Neural-network predictions for possibly hypothetical materials (not simulated directly)

compound, space group, theory, remark, result
AgScTe2, R-3m, ML-r2SCAN+rVV10 and HSE06, -, electronic part of the relative permittivity (εel) 11
Ni3Mn–Al2O3 interface, -, ML-DFT-r2SCAN, a learned potential made the glass; this method failed a lab check, effective workfunction Φ_eff 4.4 eV